A fitted model's guesses for materials that may not exist:

When KLa₂GaSe₅ (potassium lanthanum gallium selenide) [Pnna, orthorhombic] is calculated with ML-r2SCANh, the predicted bandgap energy is 2.4 eV. When Pd₂Al intermetallic [Pnma, orthorhombic] is calculated with ML-r²SCAN, the predicted bandgap energy is 0.0 eV. We ran ML-r²SCAN on YRh₅InP₂ (yttrium rhodium indium phosphide) [P4/mmm, tetragonal] and found that its predicted bandgap energy is 0.0 eV. We ran ML-r²SCAN on Rb2CeGe3O9 [C2/m] and found that its predicted bandgap energy is 2.4 eV. When Lu₂NiO₄ (lutetium nickel oxide) [I4/mmm, tetragonal] is calculated with ML-r2SCAN+U, the predicted bandgap energy is 1.7 eV. We ran ML-r²SCAN on W₃Ni₃N (tungsten nickel nitride) [Fd3̄m, cubic] and found that its predicted bandgap energy is 0.0 eV. When Ni2Fe5OF2 [P2/m] is calculated with ML-r²SCAN, the predicted bandgap energy is 0.0 eV. When Be3Ni7GeH12N6 [Pmn21] is calculated with ML-r2SCAN+rVV10, the predicted bandgap energy is 0.0 eV.